ML-DFT (r2SCAN) gives the (02-21) surface plane of Hg4Ti8N7 (No. 164) a vacuum work function of 3.61 eV.

ML-DFT (r2SCAN) gives the (031) surface of Lu2Fe3CoSi4 (C222) a vacuum work function of 4.08 eV.